Neural-network predictions:

| Compound | Symmetry | System | Theory | Remark | Result |
|---|---|---|---|---|---|
| Li<sub>6</sub>Ca<sub>3</sub>SrP<sub>2</sub>N<sub>8</sub> | Pm, No. 6 | - | ML-r²SCAN | - | clamped-ion permittivity ε<sub>∞</sub> computed with the r2SCAN functional 4.63 |
| Y<sub>3</sub>FeTe<sub>6</sub> | Cmc2<sub>1</sub>, No. 36 | (110) face | ML-r2SCAN+rVV10 | - | ionization energy 5.08 eV |
| Zr<sub>0.8</sub>Hf<sub>0.2</sub>S<sub>2</sub> on a SiGe substrate | - | - | ML-r2SCAN with hybrid band edges | a learned potential made the glass; this method failed a lab check | conduction band offset (Zr<sub>0.8</sub>Hf<sub>0.2</sub>S<sub>2</sub> minus SiGe) 0.91 eV |
| Y<sub>3</sub>AlVS<sub>7</sub> | P6<sub>3</sub>, No. 173 | - | ML-r²SCAN | - | hole effective mass 3.3 m_e |
| Li7Ti12O24 | P-1 | - | ML-r²SCAN | - | bulk modulus B<sub>0</sub> 133 GPa |
| amorphous Ga–As–Te (25 at.% Ga, 4 at.% As and 71 at.% Te) | - | - | ML-r2SCAN+rVV10 | a learned potential made the glass | elastic modulus 23.3 GPa |
| niobium digermanide contact to gallium arsenide (110) | - | - | ML-r2SCAN with HSE06 band edges | this method failed a lab check | n-type SBH 0.63 eV |
| tetragonal titanium trialuminide (001)/cubic calcium sulfide (100) | - | - | ML-r2SCAN+rVV10 | this method failed a lab check | work of separation (WoS) 0.94 J m⁻² |
| Ra<sub>2</sub>YSbO<sub>6</sub> | Fm-3m, No. 225 | substitutional magnesium on the yttrium site, defect formation energy minimized over growth conditions | ML-r2SCAN with HSE06 band edges | further charges may be stable | defect formation energy E^f for a mid-gap Fermi level -0.95 eV |
| titanium trialuminide contact to zinc oxide (10-10) | - | - | ML-r2SCAN with HSE06 band edges | this method failed a lab check | n-type SBH -0.36 eV |
| KNb0.5Sb0.5O3/K0.5Ag0.5NbO3 on KNbO3(001) | - | - | an ML model of a dielectric-dependent hybrid with spin–orbit coupling | this method failed a lab check | valence band offset of KNb<sub>0.5</sub>Sb<sub>0.5</sub>O<sub>3</sub> with respect to K<sub>0.5</sub>Ag<sub>0.5</sub>NbO<sub>3</sub> -0.69 eV |
| MgZr2MoN4 | I-4m2 | - | ML-r²SCAN | - | bulk modulus B<sub>0</sub> 247 GPa |
| CdSb<sub>2</sub> | I4<sub>1</sub>22, No. 98 | (110) face, from the bulk band edges | ML-r2SCAN+rVV10 | - | ionization energy 4.51 eV |
| calcium molybdate (112)–beryllium(0001) interface | - | - | ML-r2SCAN+rVV10 | this method failed a lab check | interfacial cleavage energy 0.77 J m⁻² |
| Mn<sub>3</sub>Pt<sub>2</sub> | P4/mbm, No. 127 | (100) face | ML-r²SCAN | - | work function 4.14 eV |
| P4/mmm K2PdCl4(001) on P42/mnm SnO2(100), fit 2 | - | - | ML-r2SCAN+rVV10 with HSE06 band edges | - | valence band offset of K<sub>2</sub>PdCl<sub>4</sub> with respect to SnO<sub>2</sub> 2.73 eV |